Estimates, from a fitted model

compound | ML-estimated enthalpy of formation [eV/at.]
La-Y compound La0.16Y0.84 | -0.06
lanthanum silicide (LaSi6) | -0.20
SrH4O2F2 | -2.07
AgHgCl3 | -0.71
cadmium germanide (Cd2Ge) | 0.01
Sb12CrO33 | -1.51
MnGeIr2 | -0.36
Sm-Ir compound SmIr5 | -0.26
rubidium cobalt oxide (RbCoO2) | -1.47
rubidium gadolinium oxide (Rb4Gd2O5) | -2.48
Sr-Mn compound Sr5Mn3 | 0.07
strontium tin bromide (Sr3SnBr8) | -2.00
Sr3SiI2 (No. 70) | -1.31
CNF | -0.33
dysprosium niobium arsenide (Dy5Nb10As9) | -0.90
Cs2NdAgF6 | -3.14
Sm2O2(SO4) | -3.03
Tm2S2Se | -2.30
yttrium antimonide (YSb2) | -0.86
cesium yttrium oxide (CsYO2) | -2.98
Nb-Fe-Mo compound Nb2FeMo (No. 221) | -0.09
Se2O5F2 (No. 114) | -0.91
Yb-Al compound YbAl | -0.41
potassium telluride (K0.08Te0.92) | -0.11